Approximate values from a learned model for known or invented materials (not calculations):

Crystal & Space group & System & Theory & Remark & Result \\
\hline
NbS2/1L-ZrSe2 junction & - & - & ML-r²SCAN+rVV10 with HSE06 band edges & this method failed a lab check & E_c − E_F at the interface 1.0 eV \\
a-Ag0.07Se0.93 & - & - & ML-r2SCAN & a learned potential made the glass & static relative permittivity 12 \\
Ba2HoSbO6 & Fm-3m & Ho on Ba's site, in the growth that favours it most & ML-r²SCAN with HSE06 band edges & further charges may be stable & formation energy for E_F in the middle of the band gap 2.0 eV \\
hexagonal WB2(0001)/orthorhombic Sr2Si(001) & - & - & ML-r²SCAN+rVV10 & this method failed a lab check & work of separation per unit area 2.3 J m⁻² \\